Machine-learning estimates, not calculations

{"formula": "α-quartz SiO2", "sg": "P3_221", "case": "Mg_Si–V_Si center", "xc": "estimated HSE06", "remark": "shallow levels aren't counted", "acceptor ionization energy (0/-1) [eV]": 2.92}
{"formula": "4H-SiC", "sg": "P6_3mc", "case": "Au_Si–Be_Si center", "xc": "surrogate HSE06", "remark": "shallow levels aren't counted", "(-3/-4) defect level above the top of the valence band [eV]": 2.74}
{"formula": "monoclinic HfO2", "case": "Na_Hf–Co_i center", "xc": "ML-estimated HSE06", "remark": "shallow levels aren't counted", "acceptor ionization energy (0/-1) [eV]": 2.07}
{"formula": "InGaZnO4", "sg": "P2/m", "case": "B_Ga–Ga_i center, atomically ordered alloy", "xc": "ML-predicted HSE06", "remark": "shallow levels aren't counted", "(+3/+1) defect level above the top of the valence band [eV]": 2.44}
{"formula": "wurtzite BeO", "case": "F_O–Sr_Be center", "xc": "estimated HSE06", "remark": "shallow levels aren't counted", "(-1/-3) defect level above the top of the valence band [eV]": 8.7}
{"formula": "HfSiO4", "sg": "I41/amd", "case": "Ba on Hf's site next to Zr on Hf's site", "xc": "ML-estimated HSE06", "remark": "shallow levels aren't counted", "(0/-2) defect level above the top of the valence band [eV]": 1.51}
{"formula": "c-BN", "case": "Re_B–B_i center", "xc": "ML-estimated HSE06", "remark": "shallow levels aren't counted", "(+1/0) defect level above the top of the valence band [eV]": 3.54}
{"formula": "baddeleyite (ZrO2)", "case": "In_Zr–K_Zr center", "xc": "ML-HSE06", "remark": "shallow levels aren't counted", "(0/-2) defect level above the top of the valence band [eV]": 1.24}
{"formula": "tetragonal SrTiO3", "case": "Ag_Sr–C_Sr center", "xc": "surrogate HSE06", "remark": "shallow levels aren't counted", "(+1/-1) defect level above the top of the valence band [eV]": 2.38}
{"formula": "HfZrO4", "sg": "Pc", "case": "W on Hf's site next to interstitial Cu, an ordered alloy", "xc": "surrogate HSE06", "remark": "shallow levels aren't counted", "(+3/+2) defect level above the top of the valence band [eV]": 2.95}
{"formula": "cubic GaSb", "case": "C_Sb–Mo_Ga center", "xc": "ML-predicted HSE06", "remark": "shallow levels aren't counted", "acceptor ionization energy (0/-1) [eV]": 0.56}
{"formula": "w-AlN", "case": "O_N–P_N center", "xc": "ML-estimated HSE06", "remark": "shallow levels aren't counted", "(+3/+2) defect level above the top of the valence band [eV]": 0.1}